Machine-learning estimates, not calculations

## monoclinic HfO2 (P21/c), Lu on Hf's site next to interstitial N
ML-HSE06 results
pair binding energy (Lu_Hf[-1] + Nᵢ[-1] → (Lu_Hf–Nᵢ)[-2], > 0 is attractive): -0.07 eV